Estimated by a model fitted to DFT

Crystal & Symmetry & System & Functional & Remark & Result \\
\hline
InGaZnO4 & P2/m & Al_Zn-Zn_In complex, an ordered alloy & ML-HSE06 & - & binding energy with the Fermi level at the valence band's top -0.05 eV \\
silicon & - & Cl on Si's site next to Zn on Si's site & ML-predicted HSE06 & shallow levels aren't counted & E(0/-1) − E_VBM 1.09 eV \\
wurtzite AlN & - & P on Al moving with a neighbouring V_Al in charge state -1 & ML-estimated HSE06 & - & energy barrier for diffusion (excluding formation) 3.12 eV \\
ceria (CeO2) & - & In_Ce substitutional defect as a nearest neighbour of the Mg_Ce substitutional defect & ML-predicted HSE06 & - & charge-conserving binding energy for In_Ce(-1) + Mg_Ce(+1) → In_Ce–Mg_Ce(0) 0.85 eV \\
HfO2 & P21/c & interstitial Pd atom [+1], monoclinic & ML-predicted HSE06 & - & diffusion barrier 2.85 eV \\
beta-Si3N4 & - & Ag on Si's site next to Y on Si's site & ML-estimated HSE06 & shallow levels aren't counted & -1/-2 charge-state transition energy above the VBM 1.51 eV \\
hexagonal GaN & - & interstitial O atom in the first coordination shell of an extra Cr atom between lattice sites & ML-estimated HSE06 & - & binding energy associated with Cr_i(+1) + O_i(0) → Cr_i–O_i(+1) 1.2 eV \\
rhombohedral LaAlO3 & - & Ta_Al-Ni_i complex & ML-predicted HSE06 & shallow levels aren't counted & energy of the +5/+4 transition above the valence band top 0.47 eV \\
β-Ga2O3 & - & nearest-neighbour pair of Cu on the Ga sublattice and the Ni-on-Ga substitution & estimated HSE06 & - & energy lowering upon pairing, Cu_Ga(0) + Ni_Ga(+1) → Cu_Ga–Ni_Ga(+1) 0.44 eV \\
TiO2 & P42/mnm & Mn migration by the interstitial mechanism, rutile, charge 0 & ML-HSE06 & - & migration barrier 0.64 eV \\
4H-SiC & P63mc & P on Si's site next to interstitial vanadium (V, which isn't a vacancy) & ML-estimated hybrid DFT (HSE06) & - & association energy (isolated defects minus complex) for P$_{\mathrm{Si}}$ (q = +1) + vanadium$_{\mathrm{i}}$ (q = -1) → (P$_{\mathrm{Si}}$-vanadium$_{\mathrm{i}}$) (q = 0) 1.03 eV \\
Al2O3 & C2/m & As on interstitial sites, q = +5, θ-phase & estimated r2SCAN & - & kinetic barrier to long-range diffusion 2.22 eV \\
rutile SnO2 & - & complex of a vacant tin site and a Co_i interstitial & surrogate HSE06 & shallow levels aren't counted & location of ε(+2/+1) above the valence band edge 0.83 eV \\
zinc-blende ZnTe & - & nearest-neighbor pair of the Te vacancy and Hf replacing a Zn atom & surrogate HSE06 & - & binding energy (positive if they attract) (between neutral defects) 0.67 eV \\
SiGe, ordered as zinc blende (the real alloy is random) & - & nearest-neighbour configuration of a single P atom replacing Ge and the B-on-Ge substitution & estimated HSE06 & - & charge-neutral pair binding energy 1.3 eV \\
α-Ge & - & P_Ge-Li_i complex & ML-estimated HSE06 & shallow levels aren't counted & +2/0 charge-state transition energy above the VBM 0.55 eV \\
cubic diamond (C) & - & N_C substitution next to Te at a C site & surrogate HSE06 & - & binding energy (positive if they attract) (N_C(+1) + Te_C(+2) → N_C–Te_C(+3)) -1.69 eV \\
AlAs & F-43m & P migration by the interstitial mechanism, zinc-blende, charge +1 & surrogate r2SCAN & - & migration barrier 0.81 eV \\
m-ZrO2 & - & Zn at a Zr site paired with an O_i interstitial & ML-predicted HSE06 & - & neutral binding energy 1.49 eV \\
HfZrO4 & Pc & F_O substitutional defect and I on the O sublattice side by side, an ordered alloy & surrogate HSE06 & shallow levels aren't counted & ε(+2/0) − E_V 4.65 eV \\
fluorite CaF2 & - & Ge occupying one Ca site with Te at a site normally held by F as its nearest neighbour & ML-estimated HSE06 & shallow levels aren't counted & +7/+5 transition level relative to the CBM (downward) 8.93 eV \\
zinc-blende GaAs & - & one Te atom in place of a host As atom next to the Cu_i defect & estimated HSE06 & shallow levels aren't counted & +2/0 ionization level above the VBM 0.95 eV \\
α-quartz SiO2 & - & Si vacancy immediately neighbouring one Mg atom in place of a host Si atom & ML-estimated HSE06 & shallow levels aren't counted & transition level above valence band (-4/-5) 6.52 eV \\
hexagonal BN & - & nearest-neighbor pair of Zr on the B site and N substituting for B & surrogate HSE06 & shallow levels aren't counted & E_C − ε(+1/0) 2.35 eV \\
molybdenite (MoS2) & P63/mmc & extra, interstitial O atom beside interstitial Fe & ML-estimated HSE06 & shallow levels aren't counted & +2/+1 thermodynamic level (from VBM) 0.43 eV \\